crystal, symmetry, system, method, remark, result
SrMgNi4Sn2Sb2, P2, (30-1) surface, ML-r2SCAN, -, surface energy 0.88 J/m²
SrLa3Pd6, Pba2, -, ML-r2SCAN, -, resistivity at 300 K 46.1 μΩ cm
C(110) (Fd-3m) on a BaSnO3(100) (Pm-3m) substrate, -, -, ML-r2SCAN+rVV10, this method failed a lab check, work of separation 2.06 J/m²
TeAl2O6, C2/c, -, ML-r2SCAN, without LO-TO splitting, highest zone-center phonon frequency 895 cm⁻¹
PbTiO3/BiGaO3 heterostructure (substrate: NdGaO3(001)), -, -, an ML model of a dielectric-dependent hybrid + SOC, this method failed a lab check, electron barrier from the first layer into the second 0.71 eV
Ba2Y4Hg2S11, P3, "(01-11) surface, from the bulk band edges", ML-r2SCAN+rVV10, -, ionization potential 5.33 eV
solid solution of niobium in platinum at a temperature of 800 K, -, -, ML-r2SCAN, -, free energy of segregation to grain boundaries -0.05 eV
BaIn28SbAsP26, I4/mmm, -, ML-r2SCAN+rVV10, -, predicted band gap 0.00 eV
TiC5H5Cl3, P21/m, -, ML-r2SCAN+rVV10, -, formation energy -0.56 eV per atom
a-Si27.9Al9.3Sc1.5O39.8N21.4, -, -, ML-r2SCAN, a learned potential made the glass, predicted gap with tail states 3.25 eV
a-Nb15.5Al13Ba6.7O64.9, -, -, ML-r2SCAN+rVV10, a learned potential made the glass, formation energy -3.10 eV/atom
monolayer MoTe2 on NiTe2, -, -, ML-r2SCAN+rVV10, -, unrelaxed work of separation 0.31 J/m²